- tetragonal Ba2 H2 Rh1 [I4/mmm]: ML-r²SCAN shear modulus G 12.3 GPa
- tetragonal Al1 Y2 Zn7 [P4mm]: ML-r²SCAN plasma energy ħω_p 5.73 eV
- UZrNb2O10 [Fddd]: ML-r²SCAN high-frequency dielectric constant ε∞ (r2SCAN) 4.57
- orthorhombic Ni3 O25 P3 Sb2 V2 [Pmmn]: ML-r²SCAN shear modulus G 42.2 GPa
- amorphous Ti57Nb37Ta6 oxide: ML-r²SCAN (remark: a learned potential made the glass) zero-frequency dielectric constant 28.1
- amorphous B72Mg28 oxide: ML-r2SCAN+rVV10 (remark: a learned potential made the glass) Young's modulus (Y) 61 GPa
- melt-quenched amorphous Se68Ge25Sb7: ML-r2SCAN+rVV10 (remark: a learned potential made the glass) Young's modulus (Y) 14.9 GPa
- melt-quenched amorphous Se44Sb37As11Te8: ML-r2SCAN with HSE06's shift (remark: a learned potential made the glass; this method failed a lab check) predicted band gap energy by the Tauc method 1.06 eV
- GdSb5O12 [R-3m]: ML-r²SCAN CBM effective mass 1.47 m_e
- 1L-ZrS3/Rh(110): ML-r2SCAN+rVV10 with HSE06 band edges (remark: this method failed a lab check) n-type Schottky barrier 0.37 eV
- LaMg2GaO5 [Pmc21]: ML-r2SCAN and PBEsol+U low-frequency dielectric constant 18.6
- Fm-3m HfN(100) on R-3m Sr3V2O8(0001): ML-r2SCAN+rVV10 with HSE06 band edges (remark: this method failed a lab check) n-type Schottky barrier 0.32 eV
- tetragonal Ca1 Cs1 F2 H1 [P4/mmm]: ML-r²SCAN hole effective mass mh* 1.67 m_e
- a-Fe60B17Co14Ni9: ML-r²SCAN (remark: a learned potential made the glass) ρ 7.68 g/cm³
- melt-quenched amorphous B90Ta10: ML-r²SCAN (remark: a learned potential made the glass) ρ 6.92 g/cm³
- tetragonal Cr2 Fe1 Ir1 N1 [P4/mmm]: ML-HSE06 predicted energy band gap 0.00 eV